# Surrogate-model predictions for possibly hypothetical materials

Within ML-r²SCAN, Ba1 Sb1 Se2 Zn1 in F4̄3m is found to have an estimated bandgap of 0.00 eV.